All results below come from a machine-learned surrogate that estimates what the named method would give; none is a calculation or measurement. Some random noise has been added.

In the case of the nearest-neighbour configuration of a single S interstitial and Ag on a host lattice site in diamond (remark: all defects neutral), the defect-pair binding energy from ML-predicted HSE06 is 2.52 eV.
[ML-predicted HSE06] The total binding energy for a single B3AsV defect in germanium (remark: all defects neutral) is 1.8 eV.
Entry for W(110) bonded to rock salt-type TiC(001) with N at 9.5 atoms per nm² in between (remark: not checked against measurements): ML-predicted r2SCAN separation energy per unit area (after relaxation, impurity kept on the side that minimizes the energy) = 1.8 J/m².
In this work, the relaxed film-substrate work of separation for Ta(110) on Pd2Si(10-11) (Fe2P structure) with S at 5.9 atoms per nm² where the two meet (remark: this method has passed no lab check, and failed one on pairs that react) at the ML-predicted r2SCAN+rVV10 level is about 1.1 J/m².
Method: ML-predicted r2SCAN; property: energy of segregation (dopant at the optimal interface site minus dopant in the semiconductor); structure: the Cu_i defect located at the Si(001)/TaSn2 boundary (remark: an idealized interface); value: -1.4 eV.
The ML-predicted HSE06 result for the binding energy (cost of moving the two defects far apart, all species neutral) of Sc2O3 containing Li at an interstitial site and a single P atom replacing O as nearest neighbours is about 2.79 eV.
For the Ti interstitial trapped by the vacancy-centred S4V cluster in germanium (remark: all defects neutral), we find the ML-predicted HSE06 binding energy of the added interstitial to be 2.26 eV.
Within the ML-predicted HSE06 approximation, the association energy (energy released on pairing, with all species neutral) for interstitial Al paired with the Co interstitial at nearest-neighbour distance in Si (Fd-3m) takes the value 1.31 eV.
